Estimates, from a fitted model

# ML-estimated refractive index n; ML-estimated enthalpy of formation [eV atom⁻¹]; ML-estimated shear modulus μ [GPa]; ML-estimated Young modulus [GPa]
Ca<sub>2</sub>HfSn<sub>0.75</sub>Pt<sub>0.25</sub>O<sub>6</sub> is 2.02 -3.04 87 218
Cl8 K6 Mn1 is 1.53 -2.13 10.0 24.7
Sr(HO)2 is 1.58 -2.01 19.6 48.4
CsCdI3 is 1.98 -1.18 6.6 17.3
Li2 Pd1 S2 [Cmc2<sub>1</sub>, no. 36] is 2.74 -1.02 21.1 54
Ca<sub>0.0875</sub>Pb<sub>0.2625</sub>Sr<sub>0.33</sub>Ba<sub>0.32</sub>F<sub>2</sub> is 1.58 -3.64 28.5 72
Dy1 F4 K1 is 1.43 -4.00 25.9 65
H8 Mg1 Na2 O12 Se2 is 1.53 -1.35 18.9 47.0